Output of a DFT surrogate for real and hypothetical materials.

When MgAg2SiTeS3 (P1) is calculated with ML-r2SCAN (remark: without LO-TO splitting), the highest Γ-point phonon frequency is 480 1/cm.
We ran ML-r2SCAN+rVV10 on Zr2O3(CO3) (#12) (remark: without LO-TO splitting) and found that its highest Γ-point phonon frequency is 1629 1/cm.